Machine-learning estimates, not calculations

ML-predicted r2SCAN+rVV10 gives the TaSb2 (10-1)/TaTe2 (20-1) interface a work of separation of 0.46 J/m^2.
ML-predicted r2SCAN+rVV10 gives the YZn (100)/SnSe2 (0001) interface (remark: this method failed a lab check: work of separation) a work of separation of 4.33 J/m^2.
ML-predicted r2SCAN+rVV10 predicts that the Cu3Sn (100)/BaH2 (100) interface (remark: this method failed a lab check: work of separation) has a work of separation of 1.25 J/m^2.
ML-predicted r2SCAN+rVV10 gives the NiSb (0001)/SrGa2Te4 (110) interface (remark: this method failed a lab check: work of separation) a work of separation of 1.82 J/m^2.
ML-predicted r2SCAN+rVV10 gives P-62m Pd2Si(0001) on I4/mmm CaO2(001) (remark: this method failed a lab check: work of separation) a work of separation of 1.88 J/m^2.
ML-predicted r2SCAN+rVV10 gives the CoPt (001)/W5Si3 (100) interface a work of separation of 3.8 J/m^2.
ML-predicted r2SCAN+rVV10 predicts that the Co2B (110)/Sc2O2S (0001) interface (remark: this method failed a lab check: work of separation) has a work of separation of 1.66 J/m^2.
ML-predicted r2SCAN+rVV10 gives the ZrH2 (101)/LaOBr (001) interface (remark: this method failed a lab check: work of separation) a work of separation of 0.39 J/m^2.
ML-predicted r2SCAN+rVV10 predicts that the NbRu (110)/TiAl (101) interface has a work of separation of 4.22 J/m^2.
ML-predicted r2SCAN+rVV10 gives Pnma PdSi(101) on I-4 BPO4(100) (remark: this method failed a lab check: work of separation) a work of separation of 0.4 J/m^2.
ML-predicted r2SCAN+rVV10 predicts that the Ti6Ge5 (011)/La2GeI2 (0001) interface (remark: this method failed a lab check: work of separation) has a work of separation of 0.61 J/m^2.
ML-predicted r2SCAN+rVV10 gives the ScPt3 (110)/ZnSnAs2 (110) interface (remark: this method failed a lab check: work of separation) a work of separation of 3.08 J/m^2.
ML-predicted r2SCAN+rVV10 predicts that the MnPt (001)/Ho (10-10) interface has a work of separation of 3.51 J/m^2.
ML-predicted r2SCAN+rVV10 predicts that Pnma Nb2C(011) on Cmcm YGe3(001) has a work of separation of 2.62 J/m^2.
ML-predicted r2SCAN+rVV10 gives the Cu3Au (100)/LaPb3 (100) interface a work of separation of 2.12 J/m^2.
ML-predicted r2SCAN+rVV10 predicts that Im-3m Cr(110) on Pnma Co2Si(001) has a work of separation of 4.2 J/m^2.
ML-predicted r2SCAN+rVV10 gives the TiSi (110)/GdAlO3 (100) interface (remark: this method failed a lab check: work of separation) a work of separation of 1.71 J/m^2.
ML-predicted r2SCAN+rVV10 gives fluorite-type SrF2 (110) covered by Pt (001) (remark: this method failed a lab check: a work of adhesion's change between two substrates) a work of separation of 0.61 J/m^2.
ML-predicted r2SCAN+rVV10 predicts that the MgPd (110)/Ni3P (101) interface has a work of separation of 2.68 J/m^2.
ML-predicted r2SCAN+rVV10 gives the Ni3Se2 (10-11)/CdGeAs2 (100) interface (remark: this method failed a lab check: work of separation) a work of separation of 1.08 J/m^2.
ML-predicted r2SCAN+rVV10 predicts that the hexagonal Co (0001)/CuSe2 (010) interface has a work of separation of 2.16 J/m^2.
ML-predicted r2SCAN+rVV10 predicts that the AuSn4 (001)/rhombohedral GeTe (11-20) interface (remark: this method failed a lab check: work of separation) has a work of separation of 0.68 J/m^2.
ML-predicted r2SCAN+rVV10 gives the ScRh3 (111)/Cu (100) interface a work of separation of 3.59 J/m^2.
ML-predicted r2SCAN+rVV10 gives the InAs (110)/AgGaS2 (101) interface a work of separation of 0.76 J/m^2.